Machine-learning estimates for known or invented materials (not calculations)

the barium bismuth aluminum telluride Ba2BiAlTe5 (space group Pnma) was studied in ML-r2SCAN meta-GGA, where its electronic part of the relative permittivity at the r²SCAN level equals 7.9. the francium nickel palladium fluoride FrNiPdF5 (space group Imma) was studied in ML-HSE06, on the structure from r2SCAN+U, where its ε∞ equals 2.6. Within ML-HSE06 hybrid DFT, the rubidium vanadium oxide Rb2V4O9 (space group P42/m) is found to have an ε∞ of 3.1. the magnesium tantalum nitride MgTa2N4 (space group P-4) was studied in ML-HSE06 hybrid DFT, where its ε∞ equals 6.8. Within ML-r2SCAN meta-GGA, BiMnSiO5 (space group Fdd2) is found to have an ε∞ of 4.8. ZnNiBr4O12 (space group Cmcm) was studied in ML-PBEsol+U, on the structure from r2SCAN+U, where its ε∞ equals 3.7. Within ML-r2SCAN meta-GGA, Nd3AsTe3 (space group R3c) is found to have an electronic part of the relative permittivity at the r²SCAN level of 13. CdGa4P4S (space group P1) was studied in ML-r2SCAN meta-GGA, where its electronic part of the relative permittivity at the r²SCAN level equals 9. InSi2P (space group Pca21) was studied in ML-r2SCAN meta-GGA, where its electronic part of the relative permittivity at the r²SCAN level equals 11. Within ML-HSE06 hybrid DFT, hexagonal holmium(III) hydroxide is found to have an ε∞ of 3.0. the potassium gallium telluride KGaTe2 (space group I-42d) was studied in ML-r2SCANh, where its ε∞ equals 5.8. Within ML-r2SCAN meta-GGA, Zn2AsO3(PO4) (space group Cm) is found to have an ε∞ of 3.2. Within ML-r2SCAN and HSE06, PbCd2F8 (space group I-42m) is found to have an ε∞ of 2.6. Within ML-r2SCAN meta-GGA, the barium zinc uranium oxide Ba2ZnUO6 (space group P21/c) is found to have an electronic part of the relative permittivity at the r²SCAN level of 4.5. Within ML-HSE06 hybrid DFT, Li2SrSnS4 (space group I-42m) is found to have an ε∞ of 4.6. the cesium beryllium phosphide Cs4BeP2 (space group R-3m) was studied in ML-HSE06 hybrid DFT, where its ε∞ equals 4.5.